Surrogate-model predictions for possibly hypothetical materials:

1. non-crystalline germanium-silicon-selenium-sulfur (16 at.% Ge, 9 at.% Si, 68 at.% Se and 7 at.% S): ML-r2SCAN with HSE06's shift (remark: a learned potential made the glass; this method failed a lab check) predicted Tauc gap 1.81 eV
2. francium gadolinium sulfide FrGdS₂ in R3̄m, no. 166, (0001) face, from the bulk band edges: ML-r2SCAN+rVV10 E_vac − E_VBM 2.05 eV
3. Ca₅In₂Se₂S₆ in P3̄m1, no. 164: ML-r2SCAN meta-GGA isotopically pure average lattice thermal conductivity at room temperature (r2SCAN, BTE) 6.0 W/(m·K)
4. Sr3InLaO6 in R-3c, O migration by the vacancy mechanism, charge: -2, path: the easiest: ML-HSE06 on a learned potential's paths activation energy for migration 0.54 eV
5. NiIr₂Pd₈ intermetallic in Immm, no. 71: ML-r2SCAN meta-GGA plasma frequency ωp 4.04 eV
6. non-crystalline Si₁₇.₆W₁₁.₈O₇₀.₆: ML-r2SCAN+rVV10 (remark: a learned potential made the glass) dens. 3.75 g/cm³
7. Mg₅Sb₃O in I4/mcm, no. 140: ML-r2SCAN+rVV10 formation enthalpy -0.92 eV/atom
8. monazite lanthanum(III) phosphate, P vacancy: ML-r2SCAN with HSE06 band edges (remark: further charges may be stable) E(+1/0) - E_VBM 2.33 eV
9. LaLuO₃/SrZr₀.₂₅Sn₀.₇₅O₃ heterostructure, coherently strained to (001)-oriented SrTiO₃: an ML model of a dielectric-dependent hybrid with spin–orbit coupling (remark: this method failed a lab check) Ev(LaLuO₃) - Ev(SrZr₀.₂₅Sn₀.₇₅O₃) 1.24 eV
10. β-Al₀.₅In₀.₂₅Ga₁.₂₅O₃/β-(Al₀.₇₅Ga₀.₂₅)₂O₃ heterostructure, coherently strained to (001)-oriented β-Ga₂O₃: an ML model of a dielectric-dependent hybrid with spin–orbit coupling (remark: this method failed a lab check) Ev(β-Al₀.₅In₀.₂₅Ga₁.₂₅O₃) - Ev(β-Al₁.₅Ga₀.₅O₃) 0.34 eV
11. amorphous Si81B11Hf8 oxynitride with 12% N: ML-r2SCAN with HSE06's shift (remark: a learned potential made the glass; this method failed a lab check) predicted Tauc gap 5.63 eV
12. cesium rubidium titanium fluoride CsRb₃Ti₂F₁₂ in R3, no. 146: ML-r2SCAN meta-GGA static relative permittivity 7.2